Estimates, from a fitted model

Columns: ML-estimated electron effective mass [m₀]; ML-estimated heat conductivity [W/m·K]; ML-estimated bulk modulus B [GPa]; ML-estimated average volume per atom [Å³]
Mg$_2$C, 0.297, 20.3, 100, 13.5
Mg$_{3.216}$Zn$_{0.134}$Pr$_{0.66}$Bi$_3$, 0.325, 1.57, 40, 29
Tl$_3$SbTe$_3$, 0.250, 0.343, 18, 33
YbScTe3, 1.11, 1.02, 43, 30
MgGa$_4$Te$_7$, 0.51, 1.48, 33, 31
Zn$_{0.85}$Fe$_{0.15}$S, 3.32, 3.93, 72, 19.6
Cr$_2$Cu$_3$O$_9$, 8.3, 2.57, 47, 12.5
Ca$_7$H$_{12}$Br$_2$ [P-6], 1.97, 2.93, 44, 14.0
Ba$_2$Sb$_4$Mg$_7$Ge$_3$P$_6$, 0.429, 1.79, 48, 25
ScN$_{0.95}$C$_{0.05}$, 0.281, 18.1, 220, 11.3
Cd1.14Mg0.01In1.7Pb0.15O4 [Fd-3m], 0.223, 5.6, 150, 13.5
Mg$_3$Al$_2$Hg$_2$Te$_4$Se$_4$, 0.189, 0.85, 39, 29
InGaCo$_3$O$_6$, 0.339, 6.4, 180, 11.2
ScZn$_3$FeO$_6$, 6.2, 6.0, 170, 11.3
Pb$_{0.89}$SeSn$_{0.11}$, 0.0475, 1.26, 52, 29
ZnSn$_{0.4}$Ge$_{0.6}$P$_2$ [I-42d], 0.291, 12.0, 75, 21
Cd3In6OsSe14, 0.149, 1.33, 37, 28
InAs$_{0.28}$P$_{0.72}$, 0.061, 18.0, 65, 26
ScCl$_2$, 2.57, 5.4, 25, 23
SrBi$_3$Te$_3$I$_5$, 0.211, 0.460, 22, 39
InGaCa$_2$O$_5$, 0.354, 4.01, 130, 13.3
Zn$_2$Si, 0.288, 8.5, 77, 17.4
NaBeP, 0.58, 14.6, 49, 17.2
CuPt$_8$Se$_3$S$_6$, 0.55, 3.24, 120, 18.5